Surrogate-model predictions

gallium mononitride (GaN), interstitial vanadium adjacent to interstitial Be
functional: ML-estimated HSE06
binding energy (positive if they attract) (between neutral defects): 1.24 eV

beta-gallia [C2/m, monoclinic], interstitial Cl adjacent to Ta substituting for Ga (Cl_i–Ta_Ga)
functional: ML-HSE06
binding energy (positive if they attract) (Fermi level at mid-gap): -0.43 eV

3C-SiC [F-43m], B on C's site next to interstitial Cr
functional: ML-HSE06
binding energy (positive if they attract) (Fermi level at mid-gap): 1.86 eV

monoclinic hafnium dioxide [P21/c, monoclinic], interstitial Mn adjacent to Sn substituting for Hf (Mn_i–Sn_Hf)
functional: ML-predicted HSE06
binding energy (positive if they attract) (Sn_Hf(0) + Mn_i(+2) → Sn_Hf–Mn_i(+2)): 0.27 eV

monoclinic zirconium oxide [P21/c, monoclinic], C substituting for O adjacent to Ba substituting for Zr (CO–BaZr)
functional: ML-estimated HSE06
binding energy (positive if they attract) (Ba_Zr(-2) + C_O(+6) → Ba_Zr–C_O(+4)): 3.61 eV

diamond-cubic Ge [Fd-3m], Sb on Ge's site next to interstitial Li
functional: estimated HSE06
binding energy (positive if they attract) (Sb_Ge(+1) + Li_i(+1) + 2 e⁻ → Sb_Ge–Li_i(0)): -0.08 eV

HfZrO4 [Pc], As on Hf's site next to Zn on Zr's site, an ordered alloy
functional: surrogate HSE06
binding energy (positive if they attract) (As_Hf(+1) + Zn_Zr(0) → As_Hf–Zn_Zr(+1)): 0.66 eV